ML-r2SCAN+rVV10 predicts that ML MoSe₂ in contact with NbSe₂ has an unrelaxed work of adhesion of 0.3 J/m^2.
ML-DFT-r2SCAN predicts that Co₄NiBi₂B₂Pt₃ (#20) has a rigidity modulus of 49 GPa.
ML-r2SCAN with HSE06 band edges gives Br vacancy in KZn2(BiO3)Br2 (R32) (remark: further charges may be stable) a (0/-) thermodynamic transition level above the valence band edge of 3.6 eV.
ML-DFT-r2SCAN predicts that a neutral Y monovacancy in Y-Cu-Sn compound Y₂Cu₃Sn₅ (#36) (Y-rich) has an energy of formation of 2.4 eV.
ML-DFT-r2SCAN gives Na₅Ta₃Mo₂O₁₆ (sodium tantalum molybdenum oxide) (#12) (at 300 K) a lattice thermal conductivity without isotope scattering of 1.9 W/mK.
ML-r2SCAN+U predicts that Li₆MnO₄ (lithium manganese oxide) (#137) has a mh* of 10 mₑ.
ML-DFT-r2SCAN gives Sm₄Ge₂O₇Se₃ (#141) a formation energy per atom of -2.7 eV/atom.
ML-DFT-r2SCAN gives TlSrNbO₄ (thallium strontium niobium oxide) (#164) (remark: without LO-TO splitting) a highest-frequency Γ mode without LO–TO splitting of 869 cm⁻¹.
ML-DFT-r2SCAN predicts that BaMg(TeO₃)₂ (#2) (at 300 K) has a lattice thermal conductivity without isotope scattering of 1.2 W/mK.
ML-DFT-HSE06 gives germanium disulfide (GeS₂) (#164) a predicted band-gap energy of 1.5 eV.
ML-r2SCAN+rVV10 predicts that a-Al-La-Si-O (cation ratio Al:La:Si = 44:38:18) (remark: a learned potential made the glass) has an E-modulus of 91 GPa.
ML-DFT-r2SCAN gives Ga3Ni3Ge (Immm) a formation energy per atom of -0.3 eV/atom.
ML-DFT-r2SCAN gives a-Zr-Mg-O (cation ratio Zr:Mg = 63:37) (remark: a learned potential made the glass) a zero-frequency dielectric constant of 20.
ML-DFT-r2SCAN gives Li₃Ta₃W₂Fe₅Ge₅ (#5) an ε∞ (r2SCAN) of 23.
ML-DFT-r2SCAN predicts that GaTh₂O₄ (gallium thorium oxide) (#7) has a predicted band-gap energy of 0.1 eV.
ML-r2SCAN with HSE06's shift predicts that a-Sn-W-Ge-O (cation ratio Sn:W:Ge = 70:23:7) (remark: a learned potential made the glass; this method failed a lab check) has a predicted optical band gap (Tauc) of 3.4 eV.